Estimated by a model fitted to DFT

Formula	Functional	Remark	Result
cubic PdGa(100) on a rhombohedral SrZrN2(10-14) substrate	estimated r2SCAN+rVV10	this method failed a lab check: work of separation	interface separation energy 1.55 J/m²
R-3 Mo3Te4(10-11) on Pm-3m ThRh3(111)	estimated r2SCAN+rVV10	-	interface separation energy 1.9 J/m²
tetragonal Ca4P2O(001) on an orthorhombic BaTiO3(100) substrate	estimated r2SCAN+rVV10	-	interface separation energy 1.61 J/m²
rhombohedral Bi2Te3(0001) on a cubic ZnTe(111)A substrate	estimated r2SCAN+rVV10	-	interface separation energy 0.33 J/m²
tetragonal Ta2B(001) on a tetragonal SnF4(001) substrate	estimated r2SCAN+rVV10	this method failed a lab check: work of separation	interface separation energy 3.25 J/m²
Ag(001) in contact with Pd2Si(0001)	estimated r2SCAN+rVV10	this method has passed no lab check, and failed one on pairs that react	work of interfacial separation per unit area 2.32 J/m²
hexagonal Mg(10-10) on an orthorhombic ZrSi2(001) substrate	estimated r2SCAN+rVV10	-	interface separation energy 1.66 J/m²
tetragonal Mo3B2(100) on a TiO2(100) (P42/mnm) substrate	estimated r2SCAN+rVV10	this method failed a lab check: work of separation	interface separation energy 1.91 J/m²
R-3 NaBiO3(0001) on F-43m CdTe(111)B	estimated r2SCAN+rVV10	-	interface separation energy 0.61 J/m²
tetragonal MoSi2(101) on a hexagonal SrCuAs(10-10) substrate	estimated r2SCAN+rVV10	this method failed a lab check: work of separation	interface separation energy 1.56 J/m²
cubic ScPt(111) on a tetragonal TiAl(001) substrate	estimated r2SCAN+rVV10	-	interface separation energy 3.71 J/m²
rhombohedral Bi(01-12) on a hexagonal CoSn(10-10) substrate	estimated r2SCAN+rVV10	-	interface separation energy 1.53 J/m²